Compound & Space group & Case & Functional & Remark & Result \\
\hline
cubic Co$_{15}$MgO$_{16}$ & Im$\bar{3}$m & - & ML-DFT-HSE06 & - & formation enthalpy -1.37 eV atom⁻¹ \\
KNbTeO6 & P-421m & (100) surface, from the bulk band edges & ML-DFT-r2SCAN & - & IP 7.59 eV \\
monoclinic Hf$_8$BaCa$_3$F$_{40}$ & Cm & - & ML-PBE0 & - & low-frequency dielectric constant 8.4 \\
tetragonal ZnCdMg$_2$S$_4$ & I$\bar{4}$2m & lithium at the zinc position (LiZn) & ML-r²SCAN with HSE06 band edges & further charges may be stable & charge-state transition level (0/−) referenced to the VBM 0.83 eV \\